Estimated by a model fitted to DFT

* P6/mmm ScB2(0001) on P63/mmc Ru(0001): ML-estimated r²SCAN+rVV10 ideal work of separation (W_sep) 5.7 J/m2
* body-centered cubic Ra(100) covered by hexagonal Ta3AlC2(0001): ML-estimated r²SCAN+rVV10 ideal work of separation (W_sep) 1.4 J/m2
* trigonal Se(10-10) covered by cubic ZrIr3(111): ML-estimated r²SCAN+rVV10 (remark: this method failed a lab check: work of separation) ideal work of separation (W_sep) 3 J/m2
* tetragonal Zr9S2(001) covered by cubic LaTe(100): ML-estimated r²SCAN+rVV10 ideal work of separation (W_sep) 1.6 J/m2
* orthorhombic PtGeSe(010) covered by cubic RuAl(110): ML-estimated r²SCAN+rVV10 (remark: this method failed a lab check: work of separation) ideal work of separation (W_sep) 1.9 J/m2
* hexagonal CdSe(10-10) covered by cubic FeRh(111): ML-estimated r²SCAN+rVV10 (remark: this method failed a lab check: work of separation) ideal work of separation (W_sep) 1.7 J/m2
* cubic Cu3TaS4(100) covered by orthorhombic YGe3(010): ML-estimated r²SCAN+rVV10 (remark: this method failed a lab check: work of separation) ideal work of separation (W_sep) 1.9 J/m2
* rutile-type IrO2(101) covered by hexagonal Tc(0001): ML-estimated r²SCAN+rVV10 ideal work of separation (W_sep) 4 J/m2
* scheelite ZrGeO4(001) covered by rhombohedral PdCoO2(0001): ML-estimated r²SCAN+rVV10 (remark: this method failed a lab check: work of separation) ideal work of separation (W_sep) 2.1 J/m2
* rhombohedral Bi4Se3(0001) covered by cubic BaMoO3(111): ML-estimated r²SCAN+rVV10 ideal work of separation (W_sep) 1.9 J/m2
* orthorhombic SrV2O6(100) covered by rhombohedral Bi2Se3(0001): ML-estimated r²SCAN+rVV10 ideal work of separation (W_sep) 0.2 J/m2
* P42/mnm GeO2(110) on R-3 Ba2BiSbO6(10-14): ML-estimated r²SCAN+rVV10 ideal work of separation (W_sep) 1.1 J/m2
* La(001)/TaN-terminated Ta2N(−12−11) interface: ML-estimated r²SCAN+rVV10 (remark: this method has passed no lab check, and failed one on pairs that react) separation work 2.6 J/m2
* I4/mmm Gd2BiO2(001) on P213 PtAl(100): ML-estimated r²SCAN+rVV10 ideal work of separation (W_sep) 2.5 J/m2
* cubic AgCl(110) covered by hexagonal V2AlC(0001): ML-estimated r²SCAN+rVV10 (remark: this method failed a lab check: work of separation) ideal work of separation (W_sep) 2.5 J/m2
* F-43m LiZnP(110) on Pm-3m Ca3BiN(110): ML-estimated r²SCAN+rVV10 ideal work of separation (W_sep) 1.2 J/m2